These calculated values have been blurred a little, so none is exact.

Question: For the orthorhombic MoO3(100)/cubic AlAs(110) interface, what is the separation work in approximate r2SCAN+rVV10? Answer: 1.03 J/m^2.
The approximate DFT-HSE06 functional places the association energy (Fermi energy at the conduction band edge, energy cost of separating the pair) for a defect pair of P incorporated on the N sublattice and a N monovacancy in wurtzite GaN (P6_3mc) at 1.03 eV.
Note that the approximate DFT-r2SCAN interface segregation energy with respect to a bulk-like site in GaAs for Al- or Ga-site Si at the Al0.5Ga0.5As-on-GaAs(001) interface (0.78×10¹⁴ per cm²) is 0.03 eV.
We report the approximate DFT-HSE06 association energy (neutral pair from neutral constituents, energy cost of separating the pair) for a defect pair of Sc incorporated on the Hf sublattice and Ti incorporated on the Hf sublattice in ordered Hf0.5Zr0.5O2 (Pc, an ordered alloy) as about 0.3 eV.
Here the conduction band offset (second layer relative to the first layer) for the Si0.84375Ge0.15625/Si0.59375Ge0.40625 heterojunction, strained to Si (001) is given by approximate HSE06 with spin–orbit coupling as 0.12 eV.
If you need the dopant segregation energy (interface minus Si bulk) for carbon occupying germanium or silicon sites at the interface of silicon grown on (001)-oriented Si0.75Ge0.25 (0.41×10¹⁴ per cm²) (remark: the alloy is an ordered stand-in), approximate DFT-r2SCAN gives -0.09 eV.
Checked the approximate r2SCAN with hybrid band edges valence band offset (barrier for holes from the semiconductor into the insulator) for the 4H-SiC–Hf0.5Si0.5O1.45N0.36 interface (remark: a learned potential made the glass) and got 1.19 eV.
Using approximate DFT-r2SCAN, we find that the unrelaxed work of separation for ZrO2 with a crystalline Re3Zr overlayer, with 4.5 interfacial O atoms per nm² (remark: a learned potential made the glass) is about 4.0 J/m^2.
